Surrogate-model predictions for real and hypothetical materials

crystal, space group, theory, remark, result
K2CdPO3F4, P21, ML-r²SCAN+U shifted to the HSE06 gap, -, predicted energy difference ΔE (absorption onset minus band gap) 0.125 eV
SrAu2Al, Pnma, ML-DFT (r2SCAN), -, elastic constant C12 53 GPa
Zr6MgBi2, No. 189, ML-DFT (r2SCAN), -, calculated density 7.73 g cm⁻³
Na3Ba3As2P, No. 189, ML-hybrid DFT (HSE06), -, predicted band-gap energy (incl. SOC) 1.47 eV
Sc4MnGe8, No. 25, ML-DFT (r2SCAN), -, electronic DOS g(EF) 0.386 per eV per atom
Sc3Zr3MnTe2, No. 189, ML-DFT (r2SCAN), -, absorptive part of the interband relative permittivity at 1 eV 32.2
BiMg2O2(PO4), No. 63, ML-DFT (r2SCAN), -, electron Fröhlich coupling constant 4.2
Ta8CoCuSi2, P4/mcc, ML-DFT (r2SCAN), -, Pugh's ratio B/G 1.85
MgHfCu3, No. 63, ML-DFT (r2SCAN), -, absorptive part of the interband relative permittivity at 0.75 eV 62
Dy6Co2Zn, No. 71, ML-DFT (r2SCAN), -, total DOS at the Fermi energy calculated with SOC 0.74 per eV per atom
MgMo5Al, No. 123, ML-DFT (r2SCAN), -, root-mean-square Fermi velocity 4.40 ×10⁵ m/s
MnCo3, P-6m2, ML-DFT (r2SCAN), -, electronic DOS g(EF) 0.80 per eV per atom
orthorhombic SrNbO3(100) on a rhombohedral Bi2Se3(0001) substrate, -, ML-r²SCAN+rVV10 with HSE06 band edges, this method failed a lab check, p-type Schottky barrier 1.25 eV
Na5Co2F12, No. 12, ML-r²SCAN+U shifted to the HSE06 gap, -, direct absorption edge (α = 10 μm⁻¹) 4.18 eV
Ga2Se2Te, Cc, ML-DFT (r2SCAN), -, electron-polaron binding energy Eb 10 meV
YAgNi, Imm2, ML-DFT (r2SCAN), -, Poisson's ratio 0.373